Estimated by a model fitted to DFT

P213 CoSi(110) on Fm-3m ScB12(110) / ML-estimated r2SCAN+rVV10 / work of separation: 3.4 J/m²
Zn(0001)/Si₂N₂O(110) (sinoite type) / ML-estimated r2SCAN+rVV10 (remark: this method failed its lab check) / work of separation: 1.2 J/m²
Zr(101̄0) deposited on HfC(100) / ML-estimated r2SCAN+rVV10 / work of separation: 3.3 J/m²
NdGa₂(0001) deposited on bcc W(110) / ML-estimated r2SCAN+rVV10 / work of separation: 3.6 J/m²
Re(0001) on ScN(001) (rock salt structure) / ML-estimated r2SCAN+rVV10 (remark: this method failed its lab check) / work of separation: 2.1 J/m²
Rh₂P(111) deposited on VB(001) / ML-estimated r2SCAN+rVV10 / work of separation: 3.8 J/m²
BaSnO₃(110) deposited on ZnAl₂Te₄(100) / ML-estimated r2SCAN+rVV10 / work of separation: 0.4 J/m²
Nb(110) deposited on Sr(101̄0) / ML-estimated r2SCAN+rVV10 / work of separation: 1.7 J/m²